Estimated by a model fitted to DFT

1. α-GaN, Ag–Co defect pair (Ag_Ga–Coᵢ): surrogate HSE06 association energy (EF at the CBM, isolated defects minus complex) 1.55 eV
2. diamond-cubic Si [Fd3̄m], vacancy-assisted diffusion of substitutional Br on Si sites, -1 charge state: ML-estimated HSE06 migration barrier 1.92 eV
3. zinc-blende BN [F4̄3m], Ge interstitial migration, neutral: ML-predicted r2SCAN migration barrier 2.1 eV
4. c-BAs, Al–vacancy defect pair (AlB–VAs): ML-HSE06 association energy (neutral defects, isolated defects minus complex) 1.54 eV
5. zinc-blende AlAs [F-43m], Nb on Al's site next to Ti on Al's site: ML-estimated HSE06 association energy ((Nb_Al-Ti_Al)⁺² formed from Nb_Al⁺¹ + Ti_Al⁺¹, isolated defects minus complex) -0.14 eV
6. 2H-MoS₂, La–vacancy defect pair (LaMo–VS): surrogate HSE06 (remark: shallow levels aren't counted) transition level ε(+1/0) measured from the VBM 0.25 eV
7. m-HfO₂, Ca–Te defect pair (CaHf–TeO): ML-predicted HSE06 (remark: shallow levels aren't counted) transition level ε(+4/+2) measured from the VBM 1.41 eV
8. 4H-SiC, Cu–Ga defect pair (CuC–GaSi): surrogate HSE06 (remark: shallow levels aren't counted) transition level ε(-2/-3) measured from the VBM 2.8 eV
9. ceria (CeO₂), Na at an interstitial site neighboring vanadium at an interstitial site: surrogate HSE06 (remark: shallow levels aren't counted) transition level ε(+2/+1) measured from the VBM 2.86 eV
10. diamond-cubic Ge [Fd3̄m], As–Cl defect pair (As_Ge–Clᵢ): estimated HSE06 (remark: shallow levels aren't counted) transition level ε(+2/+1) measured down from the CBM 0.47 eV
11. wurtzite ZnO, Se–Mn defect pair (Se_O–Mnᵢ): ML-HSE06 association energy (EF at midgap, isolated defects minus complex) 0.17 eV
12. HfSiO4 [I41/amd], Nb on Hf's site next to interstitial Ni: ML-HSE06 (remark: shallow levels aren't counted) transition level ε(-1/-2) measured down from the CBM 0.64 eV
13. tetragonal SrTiO₃, Ge–Mg defect pair (GeTi–MgSr): estimated HSE06 association energy ((Ge_Ti-Mg_Sr)⁰ formed from Ge_Ti⁰ + Mg_Sr⁰, isolated defects minus complex) -0.1 eV
14. hexagonal La₂O₃, Al–La defect pair (AlLa–LaO): surrogate HSE06 (remark: shallow levels aren't counted) transition level ε(0/-1) measured from the VBM 3.75 eV
15. zinc-blende InP [F4̄3m], Ga–N defect pair (GaP–NP): ML-predicted HSE06 (remark: shallow levels aren't counted) transition level ε(-1/-2) measured from the VBM 1.14 eV
16. alpha-quartz SiO₂, K–Li defect pair (Kᵢ–Liᵢ): ML-HSE06 (remark: shallow levels aren't counted) transition level ε(+2/0) measured from the VBM 5.03 eV
17. rhombohedral perovskite LaAlO₃, In–Li defect pair (InAl–LiAl): ML-predicted HSE06 (remark: shallow levels aren't counted) transition level ε(+1/0) measured from the VBM 0.55 eV
18. m-ZrO₂, Hf–W defect pair (HfZr–WZr): surrogate HSE06 (remark: shallow levels aren't counted) transition level ε(+2/+1) measured from the VBM 2.94 eV
19. rhombohedral YOF [R3̄m], vacancy-assisted diffusion of substitutional Ca on Y sites, -4 charge state: estimated HSE06 migration barrier 2.84 eV
20. InGaZnO4 [P2/m], Fe on In's site next to interstitial F, an ordered alloy: estimated HSE06 association energy ((Fe_In-Fᵢ)⁺² formed from Fe_In⁺¹ + Fᵢ⁺¹, isolated defects minus complex) 0.1 eV
21. bixbyite Sc₂O₃ [Ia3̄], vacancy-assisted diffusion of substitutional Cl on O sites, +1 charge state: surrogate r2SCAN migration barrier 2.8 eV
22. β-Ga₂O₃, substitutional W on the Ga site neighboring vanadium at an interstitial site: ML-estimated HSE06 (remark: shallow levels aren't counted) transition level ε(+5/+4) measured from the VBM 1.26 eV
23. α-quartz GeO₂ [P3₁21], C interstitial migration, neutral: ML-estimated r2SCAN migration barrier 2.2 eV
24. zinc-blende ZnSe [F4̄3m], Hf–Co defect pair (Hf_Zn–Coᵢ): ML-predicted HSE06 association energy ((Hf_Zn-Coᵢ)⁺³ formed from Hf_Zn⁺² + Coᵢ⁺¹, isolated defects minus complex) -0.69 eV